Machine-learning estimates, not calculations

- ZnS (F4̄3m), migration of the Ti interstitial, zinc-blende, charge state +2: ML-predicted r2SCAN migration barrier 1.24 eV
- zinc blende GaAs (F4̄3m), nearest-neighbor Coᵢ–Mnᵢ pair: ML-HSE06 binding energy E_b for (Coᵢ–Mnᵢ)•• formed from Coᵢ• + Mnᵢ• (positive if bound) -0.01 eV
- tetragonal rutile SnO₂, nearest-neighbor Ba_Sn–Se_O pair: ML-predicted HSE06 binding energy E_b for (Ba_Sn–Se_O)•• formed from Ba_Sn× + Se_O•• (positive if bound) 3.47 eV
- 4H-SiC, nearest-neighbor Cl_C–Siᵢ pair: ML-predicted HSE06 binding energy E_b for neutral pair from neutral constituents (positive if bound) 3.33 eV